Estimated by a model fitted to DFT

monoclinic HfO2, nearest-neighbor pair of an extra, interstitial Ni atom and an extra, interstitial H atom
functional: estimated HSE06
remark: shallow levels aren't counted
-2/-3 thermodynamic level (from VBM): 5.68 eV

ZrO2, -2 state of Si_i, tetragonal
functional: ML-estimated HSE06
rate-limiting migration barrier: 1.28 eV

θ-Al2O3, -3 state of the Re_Al-V_Al pair
functional: ML-predicted HSE06
migration barrier: 2.87 eV

2H-WSe2 (space group P63/mmc), La on W's site next to interstitial Co
functional: estimated HSE06
complex binding energy, La_W(0) + Co_i(+1) → La_W–Co_i(+1): 0.38 eV

bixbyite In2O3 (space group Ia-3), Hf on In's site next to a vacancy of O
functional: surrogate HSE06
fixed-charge binding energy for Hf_In(+1) + v_O(+1) + e⁻ → Hf_In–v_O(+1): -0.56 eV

zinc-blende BN, C_N-Zr_B pair
functional: ML-predicted HSE06
binding energy of the neutral pair: 4.58 eV

β-Ga2O3, Cu_i-Fe_i pair
functional: ML-estimated HSE06
remark: shallow levels aren't counted
transition level above valence band (+3/+2): 1.74 eV

diamond, Pd in place of one C atom beside Al substituting for C
functional: ML-HSE06
remark: shallow levels aren't counted
thermodynamic +2/+1 level above the valence band: 0.3 eV

Hf0.5Zr0.5O2 in hafnia's polar orthorhombic form, with Hf and Zr in alternate (001) planes, nearest-neighbour pair of Ga substituting for O and Li on the Hf sublattice
functional: ML-estimated HSE06
remark: shallow levels aren't counted
location of ε(-2/-3) above the valence band edge: 3.9 eV

orthorhombic Si2N2O, beryllium atom occupying a silicon site next to a vacant silicon site
functional: ML-estimated HSE06
remark: shallow levels aren't counted
energy of the -4/-5 transition above the valence band top: 4.51 eV

wurtzite AlN (space group P63mc), 1NN complex of the Mo-on-Al substitution with a single Zn atom replacing Al
functional: estimated HSE06
binding energy (attraction positive) for Mo_Al(+3) + Zn_Al(-1) → Mo_Al–Zn_Al(+2): 1.55 eV

4H-SiC, S at a C site next to S on the C site
functional: surrogate HSE06
remark: shallow levels aren't counted
ε(+1/0) measured down from the conduction band edge: 0.32 eV